ML estimates for materials that may not exist

Within ML-r2SCAN meta-GGA, AgZr4 in C2/m is found to have an E_coh per atom of 5.08 eV per atom.
NbSe2Br2 in P-1 was studied in ML-r²SCAN+rVV10 shifted to the HSE06 gap, where its limiting efficiency of a 0.5-micrometre-thick solar cell based on the direct absorption spectrum equals 17.2 %.